About these data: all values are estimated by a machine-learned model of the named method and are neither calculated nor measured. Some random noise has been added.

At the estimated HSE06 level, the total binding energy (energy released on assembling the neutral cluster from isolated neutral defects) for the Se3InV cluster in Si is 8.9 eV.
For a vacancy whose nearest neighbours include three Mg in Si-I, the vacancy-dopant cluster binding energy (amount by which the neutral cluster lies below all its isolated neutral parts) at the estimated HSE06 level of theory is 5.1 eV.
Checked the estimated r2SCAN work of separation after relaxation for a film of Li (110) on Nb-terminated NbB2 (0001) with an amount of sulfur equivalent to 1/3 ML at the interface (remark: not checked against measurements) and got 2.0 J m⁻².
For the complex formed by a La vacancy and Br incorporated on the O sublattice (V_La–Br_O) in hexagonal lanthanum(III) oxide (P-3m1), the estimated HSE06 complex binding energy for neutral defects (energy cost of separating the pair) is 4.60 eV.
Estimated r2SCAN dopant segregation energy (best interface site relative to the semiconductor interior, negative if the interface is preferred) for interstitial chlorine in the interfacial region of Ir2Si/Si (110) (remark: an idealized interface): -2.6 eV.
For a single ruthenium interstitial at the interface that Si (110) forms with TiCu2Al (remark: an idealized interface), estimated r2SCAN gives the dopant segregation energy as -2.1 eV.
System: TiSi (FeB type) on SiGe (100) with the selenium-on-Si substitution at the interface (remark: an idealized interface); functional: estimated r2SCAN; interface segregation energy (referenced to the dopant inside the semiconductor, negative if the best interface site attracts it): about -2.07 eV.
The estimated HSE06 result for the binding energy Eb (energy released on pairing) for neutral pair from neutral constituents of a chromium dopant on a germanium site paired with a zinc dopant on a germanium site in zinc-blende Si0.5Ge0.5 (F-43m, chemically ordered alloy) is 0.1 eV.
